# Output of a DFT surrogate for known or invented materials (not first-principles results)

compound & space group & theory & luminous transmittance of a 10 nm thick film [%] \\
\hline
Cu2In3Ga & P-4m2 & ML-DFT-r2SCAN & 11.2 \\
AlCuLu & P$\bar{6}$2m, hexagonal & ML-DFT-r2SCAN & 24.9 \\
CaSb & P-62m & ML-r2SCAN+rVV10 & 42.3 \\
Bi$_2$Ge$_4$La$_3$Pt$_2$ & Immm, orthorhombic & ML-DFT-r2SCAN & 25.1 \\
Rh$_4$Si$_3$Y$_2$Zn & P$\bar{4}$m2, tetragonal & ML-DFT-r2SCAN & 29.1 \\
Ge$_{10}$Ni$_{10}$Ti$_2$Y$_3$ & I4/mmm, tetragonal & ML-DFT-r2SCAN & 29.4 \\
N$_2$Pt$_2$Sc & P4/mbm, tetragonal & ML-DFT-r2SCAN & 41.7 \\
Cu$_4$Mg$_8$Pd$_8$Pt$_6$Sc & C2/m, monoclinic & ML-DFT-r2SCAN & 26.2 \\
Hf$_4$N$_2$Sc & Cmcm, orthorhombic & ML-DFT-r2SCAN & 30.5 \\
Au$_6$Ca$_2$Ge & P$\bar{3}$m1, trigonal & ML-DFT-r2SCAN & 27.9 \\
InTi4Se8 & R-3m & ML-r2SCAN+rVV10 & 51.1 \\
RuIr3 & P4/mmm & ML-DFT-r2SCAN & 8.45 \\